Estimated by a model fitted to DFT

Within estimated HSE06, diffusing N interstitials in charge state +3 in monoclinic HfO2 is found to have a hopping barrier for long-range diffusion of 1.87 eV.
Within ML-predicted r2SCAN, the -1 state of Cl atom at an interstitial site in Y2O3 (bixbyite) is found to have a migration enthalpy of 1.66 eV.